Estimated by a model fitted to DFT

With surrogate r2SCAN+rVV10, we obtain for Ta4AlC3(0001) grown on zirconium dodecaboride (111) a W_sep of 7.77 J/m². With surrogate r2SCAN+rVV10, we obtain for Pm-3m TbZn(100) on Pnma PdGe(011) a W_sep of 2.91 J/m². Calculations on lutetium(10-10) grown on zirconium monotelluride (10-11) with surrogate r2SCAN+rVV10 yield a W_sep of 2.48 J/m². With surrogate r2SCAN+rVV10, we obtain for β-W(100) grown on hafnium monosilicide (110) a W_sep of 4.87 J/m². Calculations on Fm-3m HfN(100) on Fm-3m Ar(111) with surrogate r2SCAN+rVV10 (remark: this method failed a lab check: work of separation) yield a W_sep of 0.23 J/m². Calculations on red lead (110) grown on cubic zirconia(111) with surrogate r2SCAN+rVV10 yield a W_sep of 0.62 J/m². Calculations on tantalum monoboride (010) grown on chromium tetraboride (100) with surrogate r2SCAN+rVV10 yield a W_sep of 5.57 J/m². Calculations on iridium triarsenide (110) grown on potassium telluride (110) with surrogate r2SCAN+rVV10 yield a W_sep of 0.9 J/m². Calculations on Fm-3m NiSi2(110) on Fm-3m Au(100) with surrogate r2SCAN+rVV10 yield a W_sep of 2.41 J/m². With surrogate r2SCAN+rVV10, we obtain for magnesium oxide (100) grown on PdP2O6(010) a W_sep of 0.81 J/m². Calculations on Imma BaAg2(011) on Pmc21 ScAlN2(100) [wurtzite (11-20)] with surrogate r2SCAN+rVV10 (remark: this method failed a lab check: work of separation) yield a W_sep of 1.09 J/m². With surrogate r2SCAN+rVV10, we obtain for C2/m Ni3Sn4(001) on Fd-3m LaPt2(100) a W_sep of 2.54 J/m².